Task: estimate the ML-r²SCAN with HSE06 band edges result for interstitial O in Ge(SO3)2 (Pa-3) (remark: further charges may be stable).
Answer: (+1/0) thermodynamic transition level above the valence band edge 1.58 eV

Task: estimate the ML-r²SCAN+rVV10 with HSE06 band edges result for P on Si's site in K2SiSe3 (P-1) (remark: further charges may be stable).
Answer: (+1/0) thermodynamic transition level above the valence band edge 1.45 eV

Q: What does an ML model of the study of adsorption in HSE06+D4 (starting from r²SCAN+rVV10's structures) give for SrKPSe4 (001) (P2_1/m)?
A: The E_ads of CO (HSE06+D4) is -0.30 eV.

Q: What does ML-r²SCAN+rVV10 with HSE06 band edges give for Fd-3m TiW(100) [bcc (100)] on F-43m GaN(110) (remark: this method failed a lab check)?
A: The electron Schottky barrier is 0.74 eV.

Task: estimate the ML model of a learned potential result for amorphous Si77La23 oxide.
Answer: density 3.17 g/cm³

Task: estimate the ML-DFT-HSE06 result for ScRuP8 (P-31c).
Answer: predicted energy band gap 0.00 eV

Q: What does ML-DFT-r2SCAN give for Pt4Ir3CuCa2Ba6 (131) (C2)?
A: The work function Φ is 2.50 eV.

Task: estimate the ML-r²SCAN+rVV10 result for Gd4Y2P3Se2S (P4mm).
Answer: plasma frequency 3.72 eV

Q: What does an ML model of the study of adsorption in HSE06 (starting from r²SCAN's structures) give for the (13-1) surface of TiNb5C4 (C2/m)?
A: The HSE06 adsorption energy of CH3 is -0.50 eV.

Task: estimate the ML-r²SCAN and r²SCAN+rVV10 result for ordered K1.5Na0.5AgAs (Pm).
Answer: high-frequency dielectric constant ε∞ 6.90

Q: What does ML-r²SCAN with HSE06's shift give for a-P21.9Sc5.3Al4.1O68.8 (remark: a learned potential made the glass; this method failed a lab check)?
A: The predicted optical band gap (Tauc) is 6.65 eV.

Q: What does ML-r²SCAN with hybrid band edges give for amorphous Sc0.7Al0.3O1.5 on monolayer WS2 (remark: a learned potential made the glass; this method failed a lab check)?
A: The ΔEc (insulator relative to the semiconductor) is 2.34 eV.

Task: estimate the ML-r²SCAN+rVV10 result for a-Si29.3Ge2.4Y2O66.3 (remark: a learned potential made the glass).
Answer: density 2.49 g/cm³

Task: estimate the ML-DFT-HSE06 result for SnCa4As4 (Pma2).
Answer: predicted energy band gap 1.00 eV

Q: What does an ML model of a learned potential give for amorphous As59La41 oxide?
A: The density is 4.84 g/cm³.

Q: What does ML-r²SCAN+rVV10 with HSE06 band edges give for Sn(100) on top of fluorite-structured PbF2(111)?
A: The electron Schottky barrier is 2.12 eV.

Q: What does ML-r²SCAN+U give for CrFeIr2O6 (P2_1/c) (at 300 kelvin)?
A: The kL (no isotope scattering) is 11.6 W/mK.

Task: estimate the ML-r²SCAN with HSE06 band edges result for Au5Sn on 4H-SiC(000-1) (remark: this method failed a lab check).
Answer: electron Schottky barrier 1.24 eV

Q: What does ML-DFT-HSE06 give for Ra3Si4O7 (Immm)?
A: The formation enthalpy is -2.36 eV per atom.

Q: What does ML-r²SCAN+rVV10 give for Y2NaPSe2 (01-13) (P-3m1)?
A: The surface energy γ is 0.76 J m-2.

Q: What does ML-DFT-HSE06 give for Sc2SiO5 (Pnnm)?
A: The predicted energy band gap is 6.26 eV.

Task: estimate the ML-r²SCAN+rVV10 result for Ru2InSn5 (Pmn21).
Answer: formation enthalpy -0.12 eV per atom

Q: What does ML-DFT-r2SCAN give for SrCa2F6 (P-31m)?
A: The predicted energy band gap is 7.67 eV.

Q: What does ML-DFT-r2SCAN give for ordered Hg0.5Cd0.5SiO3 (C2/c)?
A: The predicted energy band gap is 2.55 eV.